Machine-learning estimates, not calculations

{"formula": "P-31c Ti6O(0001) on P-3m1 TiTe2(0001)", "xc": "surrogate r2SCAN+rVV10", "work per unit area to separate the interface into two free surfaces [J m⁻²]": 2.1}
{"formula": "Pnnm CaBr2(110) on Pnma Ca2Si(100)", "xc": "surrogate r2SCAN+rVV10", "work per unit area to separate the interface into two free surfaces [J m⁻²]": 0.5}
{"formula": "tetragonal Fe₂B(001) on a tetragonal Nb₃Si(100) substrate", "xc": "surrogate r2SCAN+rVV10", "work per unit area to separate the interface into two free surfaces [J m⁻²]": 4.6}
{"formula": "Pm-3n Mo3Si(111) on P6/mmm YSi2(11-20)", "xc": "surrogate r2SCAN+rVV10", "work per unit area to separate the interface into two free surfaces [J m⁻²]": 3.7}
{"formula": "hexagonal Pm(0001) on a hexagonal TaB₂(101̄2) substrate", "xc": "surrogate r2SCAN+rVV10", "work per unit area to separate the interface into two free surfaces [J m⁻²]": 3.4}
{"formula": "antifluorite Ir₂P(110) on a cubic InSb(100) substrate", "xc": "surrogate r2SCAN+rVV10", "remark": "this method failed a lab check: work of separation", "work per unit area to separate the interface into two free surfaces [J m⁻²]": 2}
{"formula": "fcc Pd(111) on an orthorhombic In₄Se₃(010) substrate", "xc": "surrogate r2SCAN+rVV10", "remark": "this method failed a lab check: work of separation", "work per unit area to separate the interface into two free surfaces [J m⁻²]": 1.6}
{"formula": "fluorite-type PrH₂(110) on a cubic LaRh₂(110) substrate", "xc": "surrogate r2SCAN+rVV10", "work per unit area to separate the interface into two free surfaces [J m⁻²]": 2.4}
{"formula": "orthorhombic HfSi(110) on an orthorhombic Pd₃B(001) substrate", "xc": "surrogate r2SCAN+rVV10", "work per unit area to separate the interface into two free surfaces [J m⁻²]": 3.5}
{"formula": "C15 YNi₂(111) on a SiC(110) (F4̄3m) substrate", "xc": "surrogate r2SCAN+rVV10", "remark": "this method failed a lab check: work of separation", "work per unit area to separate the interface into two free surfaces [J m⁻²]": 3.7}
{"formula": "orthorhombic ZrSi(010) on a hcp Er(0001) substrate", "xc": "surrogate r2SCAN+rVV10", "work per unit area to separate the interface into two free surfaces [J m⁻²]": 3}
{"formula": "hexagonal Pt₂B(0001) on a L12 ThRh₃(100) substrate", "xc": "surrogate r2SCAN+rVV10", "work per unit area to separate the interface into two free surfaces [J m⁻²]": 3.9}
{"formula": "cubic ScPt(110) on a hexagonal ZrNi₃(0001) substrate", "xc": "surrogate r2SCAN+rVV10", "work per unit area to separate the interface into two free surfaces [J m⁻²]": 3.4}
{"formula": "Pbcn W2C(101) on Pmmn Ag3Sn(001)", "xc": "surrogate r2SCAN+rVV10", "work per unit area to separate the interface into two free surfaces [J m⁻²]": 2.6}
{"formula": "hexagonal FeSn(202̄1) on an orthorhombic TlF(100) substrate", "xc": "surrogate r2SCAN+rVV10", "remark": "this method failed a lab check: work of separation", "work per unit area to separate the interface into two free surfaces [J m⁻²]": 0.3}
{"formula": "Fm-3m HfN(100) on P-6m2 TaN(10-10)", "xc": "surrogate r2SCAN+rVV10", "work per unit area to separate the interface into two free surfaces [J m⁻²]": 2.6}